Estimated by a model fitted to DFT

ML-predicted r²SCAN+rVV10 gives the Fm-3m TiN(100)/Fddd TiSi2(111) interface a work of separation (WoS) of 1.22 J/m2. ML-predicted r²SCAN+rVV10 gives the P6/mmm AlB2(0001)/Fm-3m Cu(100) interface a work of separation (WoS) of 3.44 J/m2. ML-predicted r²SCAN+rVV10 gives the I4/mmm Ba4As2O(001)/P4/nmm WO3(001) interface a work of separation (WoS) of 1.25 J/m2. ML-predicted r²SCAN+rVV10 predicts that Ccce AuSn4(010) on I4/mmm WSi2(001) has a work of separation (WoS) of 1.83 J/m2. ML-predicted r²SCAN+rVV10 gives the I4/mcm Hf2Si(101)/Ibam Ti6Ge5(010) interface a work of separation (WoS) of 2.86 J/m2. ML-predicted r²SCAN+rVV10 predicts that the P-3m1 Ta2C(0001)/Pm-3m HoHg(100) interface has a work of separation (WoS) of 3.39 J/m2. ML-predicted r²SCAN+rVV10 gives the P4/nmm PrSF(001)/Fm-3m SrS(100) interface a work of separation (WoS) of 0.38 J/m2. ML-predicted r²SCAN+rVV10 gives Fm-3m NbN(100) on P-4m2 HgCdTe2(001) [zincblende (100)] (remark: this method failed a lab check: work of separation) a work of separation (WoS) of 0.84 J/m2.